Q: What does ML-r2SCAN give for In0.43Zn0.41Mg0.16Ox glass (remark: a learned potential made the glass)?
A: The low-frequency dielectric constant is 13.8.

Q: What does ML-r2SCAN give for germanium silicon oxide glass (Si/(Ge+Si) = 0.03) (remark: a learned potential made the glass)?
A: The low-frequency dielectric constant is 5.54.

Q: What does ML-r2SCAN give for Sb–Se–S glass (24 at.% Sb, 52 at.% Se and 24 at.% S) (remark: a learned potential made the glass)?
A: The low-frequency dielectric constant is 17.1.

Task: estimate the ML-r2SCAN result for Ga-W-O-N glass (cation ratio Ga:W = 84:16, N/(N+O) = 0.66) (remark: a learned potential made the glass).
Answer: low-frequency dielectric constant 14.3

Task: estimate the ML-r2SCAN result for amorphous B56Ti32Sn12 oxide (remark: a learned potential made the glass).
Answer: low-frequency dielectric constant 9.9

Q: What does ML-r2SCAN give for Hf-Sr-O-N glass (cation ratio Hf:Sr = 80:20, N/(N+O) = 0.41) (remark: a learned potential made the glass)?
A: The low-frequency dielectric constant is 20.2.

Q: What does ML-r2SCAN give for amorphous Ba60B40 oxide (remark: a learned potential made the glass)?
A: The low-frequency dielectric constant is 12.4.

Q: What does ML-r2SCAN give for W0.4Ge0.3In0.19Zn0.11Ox glass (remark: a learned potential made the glass)?
A: The low-frequency dielectric constant is 9.7.

Task: estimate the ML-r2SCAN result for amorphous Mo49Si43Sr8 oxide (remark: a learned potential made the glass).
Answer: low-frequency dielectric constant 7.9

Task: estimate the ML-r2SCAN result for ZrLaHfOx glass (Zr:La:Hf = 92:5:3) (remark: a learned potential made the glass).
Answer: low-frequency dielectric constant 24.2

Q: What does ML-r2SCAN give for amorphous Hf65La24Si11 oxide (remark: a learned potential made the glass)?
A: The low-frequency dielectric constant is 18.6.

Q: What does ML-r2SCAN give for amorphous Nb55Bi45 oxynitride with 78% N (remark: a learned potential made the glass)?
A: The low-frequency dielectric constant is 32.1.

Q: What does ML-r2SCAN give for amorphous Si50H50 at 2.449 g/cm³ (remark: a learned potential made the glass)?
A: The low-frequency dielectric constant is 13.6.

Task: estimate the ML-r2SCAN result for Ge0.63Si0.21B0.16Ox glass (remark: a learned potential made the glass).
Answer: low-frequency dielectric constant 4.91

Q: What does ML-r2SCAN give for Ge–Te–Se glass (5 at.% Ge, 35 at.% Te and 60 at.% Se) (remark: a learned potential made the glass)?
A: The low-frequency dielectric constant is 18.6.

Q: What does ML-r2SCAN give for amorphous Ge26Sb16Te58 (remark: a learned potential made the glass)?
A: The low-frequency dielectric constant is 38.8.

Task: estimate the ML-r2SCAN result for Si–Te–Se–S glass (14 at.% Si, 47 at.% Te, 26 at.% Se and 13 at.% S) (remark: a learned potential made the glass).
Answer: low-frequency dielectric constant 16.2

Q: What does ML-r2SCAN give for Si0.45Zn0.24W0.18In0.13Ox glass (remark: a learned potential made the glass)?
A: The low-frequency dielectric constant is 7.7.

Q: What does ML-r2SCAN give for Sc–Te–Se glass (35 at.% Sc, 19 at.% Te and 46 at.% Se) (remark: a learned potential made the glass)?
A: The low-frequency dielectric constant is 21.4.

Task: estimate the ML-r2SCAN result for amorphous N38Si24B20H18 at 2.639 g/cm³ (remark: a learned potential made the glass).
Answer: low-frequency dielectric constant 8.7

Q: What does ML-r2SCAN give for amorphous Al46Se24La19Hf11 oxynitride with 23% N (remark: a learned potential made the glass)?
A: The low-frequency dielectric constant is 14.6.

Q: What does ML-r2SCAN give for Ge–Si–Se glass (26 at.% Ge, 38 at.% Si and 36 at.% Se) (remark: a learned potential made the glass)?
A: The low-frequency dielectric constant is 12.9.

Task: estimate the ML-r2SCAN result for Ge–Te–Se glass (36 at.% Ge, 36 at.% Te and 28 at.% Se) (remark: a learned potential made the glass).
Answer: low-frequency dielectric constant 17.8

Task: estimate the ML-r2SCAN result for Si-Al-Zr-O-N glass (cation ratio Si:Al:Zr = 83:9:8, N/(N+O) = 0.73) (remark: a learned potential made the glass).
Answer: low-frequency dielectric constant 8.9

Task: estimate the ML-r2SCAN result for Al-Sr-O-N glass (cation ratio Al:Sr = 97:3, N/(N+O) = 0.79) (remark: a learned potential made the glass).
Answer: low-frequency dielectric constant 10.2

Q: What does ML-r2SCAN give for Zr0.53Ta0.28Al0.19Ox glass (remark: a learned potential made the glass)?
A: The low-frequency dielectric constant is 19.4.

Task: estimate the ML-r2SCAN result for amorphous In50Sn37Ti13 oxide (remark: a learned potential made the glass).
Answer: low-frequency dielectric constant 16.7

Task: estimate the ML-r2SCAN result for Hf-Al-Ba-O-N glass (cation ratio Hf:Al:Ba = 63:26:11, N/(N+O) = 0.09) (remark: a learned potential made the glass).
Answer: low-frequency dielectric constant 16.0

Q: What does ML-r2SCAN give for Ti0.42Bi0.36Nb0.22Ox glass (remark: a learned potential made the glass)?
A: The low-frequency dielectric constant is 30.4.

Q: What does ML-r2SCAN give for Ga–Si glass (52 at.% Ga and 48 at.% Si, mass density 2.598 g cm⁻³) (remark: a learned potential made the glass)?
A: The low-frequency dielectric constant is 20.2.

Task: estimate the ML-r2SCAN result for Zr0.71Al0.22Hf0.04Y0.03Ox glass (remark: a learned potential made the glass).
Answer: low-frequency dielectric constant 20.5

Q: What does ML-r2SCAN give for Al-O-N glass (N/(N+O) = 0.17) (remark: a learned potential made the glass)?
A: The low-frequency dielectric constant is 8.9.